Machine-learning estimates, not calculations

ZnTe in F-43m, substitutional P on the Te sublattice paired with an extra, interstitial N atom
functional: estimated HSE06
E_B (neutral): 1.31 eV

InP in F-43m, Cu migration by the vacancy mechanism, zinc-blende, on In's site, paired with a vacancy of In, charge -5
functional: ML-HSE06
migration barrier: 1.76 eV

beta-Si3N4, P at a Si site next to Y in place of one Si atom
functional: ML-predicted HSE06
energy released by the reaction P_Si(-3) + Y_Si(-1) → P_Si–Y_Si(-4): -0.85 eV

monoclinic HfO2, complex of substitutional Be on the Hf sublattice and a N_i interstitial
functional: estimated HSE06
remark: shallow levels aren't counted
0/-1 thermodynamic level (from VBM): 2.88 eV

ZrSiO4 in I41/amd, complex of boron replacing a silicon atom and phosphorus replacing a silicon atom
functional: ML-estimated HSE06
binding energy of the pair in charge state -2: -0.1 eV

HfZrO4 in Pc, extra, interstitial Hf atom beside an extra, interstitial Cr atom, an ordered alloy
functional: surrogate HSE06
remark: shallow levels aren't counted
transition level for +3/+2 relative to the VBM: 3.65 eV

2H-AlN, niobium replacing an aluminum atom beside indium on the aluminum site
functional: ML-estimated HSE06
remark: shallow levels aren't counted
thermodynamic -1/-2 level above the valence band: 5.53 eV

diamond (C), nearest-neighbour pair of Se at a site normally held by C and the Cr_i defect
functional: ML-HSE06
binding energy for Se_C(+1) + Cr_i(+1) → Se_C–Cr_i(+2): 0.52 eV

zinc-blende AlAs, nearest-neighbour configuration of substitutional Fe on the Al site and the C_As substitutional defect
functional: surrogate HSE06
energy lowering upon pairing, C_As(-1) + Fe_Al(-1) → C_As–Fe_Al(-2): -0.46 eV

diamond cubic Si, sulfur at a silicon site beside boron replacing a silicon atom
functional: ML-estimated HSE06
equilibrium binding energy at mid-gap: 0.77 eV

α-aluminum oxide in R-3c, vanadium interstitial paired with a Si substitutional on Al
functional: surrogate hybrid DFT (HSE06)
pair binding energy (isolated defects minus complex) for neutral defects: 2.5 eV

wurtzite GaN, Ga vacancy next to a Mn atom at an interstitial site
functional: surrogate HSE06
binding energy (positive if they attract) (v_Ga(-2) + Mn_i(+1) → v_Ga–Mn_i(-1)): 4.79 eV

zinc-blende GaAs, F in place of one As atom next to a Si atom occupying an As site
functional: ML-predicted HSE06
binding energy (positive if they attract) (F_As(0) + Si_As(-1) → F_As–Si_As(-1)): 0.24 eV

SiC in P63mc, nitrogen migration by the vacancy mechanism, 4H, on C's site, paired with a vacancy of C, charge -3
functional: surrogate HSE06
hopping barrier for long-range diffusion: 4.01 eV

cubic CaF2, Al_Ca-V_F complex
functional: estimated HSE06
binding energy (positive if they attract) (between neutral defects): 1.26 eV

monoclinic ZrO2, Ca on Zr's site next to a vacancy of Zr
functional: ML-predicted HSE06
fixed-charge binding energy (q = -6): -1.05 eV